According to ML-r²SCAN, Fe3RuSb8 (P2/m, no. 10) has a ρ_calc of 8.09 g/cm3. According to ML-r2SCAN+rVV10, the (01-12) surface of Ti3VTe6 (R-3) has a half the trace of the surface stress tensor (tensile positive) of 0.36 N/m. According to ML-r²SCAN, KSc3O5 (Pnma) has a maximum ωLO(Γ) of 765 cm-1. According to ML-r²SCAN, CuN2V3 (Pc, no. 7) has a saturation magnetisation μ_0M_s of 0.006 T. According to ML-r²SCAN, Ge16Ni7Sc6 (Fm-3m, no. 225) has a spin polarization at EF of 5 %. According to ML-r2SCAN+U, CoEuO4Sr (I4mm, no. 107) has a N(EF) of 0.409 per eV per atom. According to ML-r²SCAN, CoZr5 (C2/m, no. 12) has a volume per atom of 21.0 Å³/atom. According to ML-r²SCAN, Ga5GeRh6 (Cmmm, no. 65) has a luminous transmittance of a 10 nm thick film of 29.0 %.